{"compound": "La(111) coating on spinel-structured ZnAl2O4(001)", "method": "ML-r²SCAN+rVV10", "remark": "this method failed a lab check", "work of adhesion (capped at twice the metal surface energy) [J/m²]": 1.4}
{"compound": "trigonal Pd3 Y1 Zn8", "space_group": "P3m1", "method": "ML-DFT-r2SCAN", "ε2 at 3 eV excluding the intraband (Drude) term": 12}